Surrogate-model predictions

Compound; Functional; Ideal work of separation (W_sep) [J m-2]
Ni₃Se₂(01-12)/LaGa₂(10-11) interface; ML-r2SCAN+rVV10; 1.43